Approximate values from a learned model for real and hypothetical materials (not first-principles results)

[ML-r2SCAN+rVV10] AlGaIn2Se6 in C2/c: effective mass of a hole (m*h) = 1.29 m_e